Output of a DFT surrogate for known or invented materials:

ML-r2SCAN+U run on CrFr2F5 in P4/mmm, #123 finished: energy offset ΔE to the next same-spin valence band = 0.094 eV
ML-r2SCAN+U run on In4Co2SiPtO12 in P-1, #2 finished: energy offset ΔE to the next same-spin valence band = 0.049 eV
ML-r2SCAN+rVV10 run on URb2Cs2B2Sb2Se10 in P-1, #2 finished: energy offset ΔE to the next same-spin valence band = 0.048 eV
ML-r2SCAN run on ZnMnSc3F8 in R3c, #161 finished: energy offset ΔE to the next same-spin valence band = 0.063 eV
ML-r2SCAN+U run on CeMo2SbO9 in C2/c finished: energy offset ΔE to the next same-spin valence band = 0.000 eV
ML-r2SCAN+U run on CrMnTeO6 in Pnma, #62 finished: energy offset ΔE to the next same-spin valence band = 0.006 eV
ML-r2SCAN+U run on GaCoBi2O6 in P-6m2, #187 finished: energy offset ΔE to the next same-spin valence band = 0.009 eV
ML-r2SCAN run on PdIn7Pu2F19 in P1, #1 finished: energy offset ΔE to the next same-spin valence band = 0.080 eV
ML-r2SCAN+U run on Fe4BaTeAtO14 in P1, #1 finished: energy offset ΔE to the next same-spin valence band = 0.204 eV
ML-r2SCAN+U run on Cr2VMg2Na7Cl20 in C2/c, #15 finished: energy offset ΔE to the next same-spin valence band = 0.019 eV
ML-r2SCAN+U run on MoF4 in P4_2/mnm, #136 finished: energy offset ΔE to the next same-spin valence band = 0.003 eV
ML-r2SCAN+rVV10 run on C24H16Cl2NiN2O4 in P-1, #2 finished: energy offset ΔE to the next same-spin valence band = 0.143 eV
ML-r2SCAN+rVV10 run on Y6MnTe10 in R-3m finished: energy offset ΔE to the next same-spin valence band = 0.011 eV
ML-r2SCAN+U run on Zn3Mo2O7 in Fmmm finished: energy offset ΔE to the next same-spin valence band = 0.031 eV
ML-r2SCAN+U run on Ni2Ag2NaF7 in I4/mmm, #139 finished: energy offset ΔE to the next same-spin valence band = 0.001 eV
ML-r2SCAN run on Zr2CrK2O6 in C2/m, #12 finished: energy offset ΔE to the next same-spin valence band = 1.293 eV
ML-r2SCAN run on GeRu2O6 in P4_2/mnm, #136 finished: energy offset ΔE to the next same-spin valence band = 0.033 eV
ML-r2SCAN+U run on W2Fe5Mn3Ta8O36 in P-1, #2 finished: energy offset ΔE to the next same-spin valence band = 0.048 eV
ML-r2SCAN+U+rVV10 run on Pu3Na3K2CsBr18 in P-31c, #163 finished: energy offset ΔE to the next same-spin valence band = 0.003 eV
ML-r2SCAN+rVV10 run on K3NaU3S8 in R-3m finished: energy offset ΔE to the next same-spin valence band = 0.014 eV
ML-r2SCAN+U run on V2Fe2MgO8Cl2 in C2/m, #12 finished: energy offset ΔE to the next same-spin valence band = 0.016 eV
ML-r2SCAN run on Ba2InGa2B4Ru3O18 in P-1, #2 finished: energy offset ΔE to the next same-spin valence band = 0.083 eV
ML-r2SCAN+U run on CaCrC2O8 in C2/m, #12 finished: energy offset ΔE to the next same-spin valence band = 0.144 eV
ML-r2SCAN+U run on Mn8BaO16 in P2/c, #13 finished: energy offset ΔE to the next same-spin valence band = 0.008 eV